Surrogate-model predictions

4H-silicon carbide (P6_3mc), H_{i}-Pd_{C} associate by ML-predicted HSE06 (remark: shallow levels aren't counted) → ε(+/0) − Ev 1.4 eV
diamond cubic silicon (Fd-3m), vanadium interstitial next to the vacancy by estimated HSE06 → binding energy Eb for Fermi energy at mid-gap (positive = bound) 2.65 eV